Machine-learning estimates, not calculations

With ML-estimated HSE06, we obtain for the nearest-neighbour pair of a single Te atom replacing Si and the Co_i defect in diamond cubic Si (remark: shallow levels aren't counted) a +1/0 level relative to the VBM of 1.1 eV. Calculations on an As atom occupying a Hf site next to N at an O site in monoclinic HfO2 with ML-predicted HSE06 (remark: shallow levels aren't counted) yield a transition level above valence band (-2/-4) of 5.21 eV. With ML-predicted HSE06, we obtain for interstitial Si beside Ge at a C site in 4H-SiC (remark: shallow levels aren't counted) a transition level for 0/-1 relative to the VBM of 3.02 eV. Calculations on In at a site normally held by Al and one S atom in place of a host O atom on neighbouring sites in sapphire (Al2O3) with ML-predicted HSE06 (remark: shallow levels aren't counted) yield a charge transition level (+1/0) below the conduction band minimum of 6.4 eV. Calculations on Re_i in charge state 0 in InP (zinc-blende) with ML-estimated HSE06 yield a migration barrier of 1.02 eV. With estimated HSE06, we obtain for O-site As with an adjacent O vacancy in the -1 charge state in β-Ga2O3 a rate-limiting migration barrier of 3.86 eV. With estimated r2SCAN, we obtain for vacancy-mediated Sn_Ge (V_Ge partner) in the -2 charge state in Ge [Fd-3m] (diamond-cubic) a diffusion barrier of 1.16 eV. With surrogate r2SCAN, we obtain for interstitial Mo diffusion in ZnSe [F-43m] (zinc-blende, charge +1) a migration energy of 0.89 eV. Calculations on the first-neighbour pair formed by the Sr_Ga substitutional defect and Sc substituting for Ga in zinc-blende GaAs [F-43m] with ML-estimated HSE06 (remark: shallow levels aren't counted) yield a thermodynamic +1/0 level above the valence band of 0.05 eV. With surrogate r2SCAN, we obtain for interstitial W atoms with charge +4 in ZrO2 [P42/nmc] (tetragonal) a migration enthalpy of 2.06 eV. With ML-HSE06, we obtain for Ge replacing a Zr atom next to Li in place of one Zr atom in HfZrO4 [Pc] (an ordered alloy) a pair binding energy for a Fermi level at the conduction band's bottom of -0.46 eV. With ML-predicted HSE06, we obtain for Ca substituting for Si paired with S on the O site in α-quartz SiO2 an energy lowering upon pairing, Ca_Si(-2) + S_O(0) → Ca_Si–S_O(-2) of 0.66 eV. Calculations on Sr on the Ga site beside substitutional Li on the Ga sublattice in wurtzite GaN with ML-predicted HSE06 (remark: shallow levels aren't counted) yield a transition level above valence band (-2/-3) of 2.2 eV. With ML-predicted HSE06, we obtain for interstitial Li paired with a Na atom at an interstitial site in SiGe, ordered as zinc blende (the real alloy is random) a binding energy (positive if they attract) (Fermi level at the valence band's top) of -0.23 eV. With ML-estimated HSE, we obtain for substitutional C on the N site adjacent to a vanadium interstitial defect in wurtzite aluminum nitride (remark: shallow levels aren't counted) a transition level above valence band (+2/+1) of 2.38 eV. Calculations on Cl on O's site next to Ge on Zn's site in wurtzite ZnO [P63mc] with ML-HSE06 yield a charge-conserving binding energy for Cl_O(+1) + Ge_Zn(+2) → Cl_O–Ge_Zn(+3) of -1.36 eV. With surrogate HSE06, we obtain for a complex of a Mn_Ti substitution and a N interstitial in rutile TiO2 a binding energy (positive if they attract) (Fermi level at the host's own trapped hole's level) of -0.2 eV. Calculations on Be replacing a Mo atom next to a Na interstitial in 2H-MoS2 with ML-predicted HSE06 yield an energy gain upon Be_Mo(-2) + Na_i(+1) → Be_Mo–Na_i(-1) of 1.17 eV. With ML-HSE06, we obtain for a complex of substitutional As on the Si sublattice and a vacant N site in β-Si3N4 [P63/m] a binding energy (positive if they attract) (between neutral defects) of 3.97 eV. With surrogate HSE06, we obtain for the N_C-Mn_i pair in C [Fd-3m] a binding energy (positive if they attract) (Fermi level at the valence band's top) of -1.29 eV. With estimated HSE06, we obtain for the first-neighbour pair formed by Te at a site normally held by As and an interstitial C atom in zinc-blende BAs (remark: shallow levels aren't counted) a thermodynamic +1/0 level above the valence band of 1.82 eV.